{"compound": "P63/mmc V2AlC(0001) on F-43m DyNiSb(110)", "method": "ML-r²SCAN+rVV10 with HSE06 band edges", "remark": "this method failed a lab check; 4f levels left out", "n-type SBH [eV]": 0.10}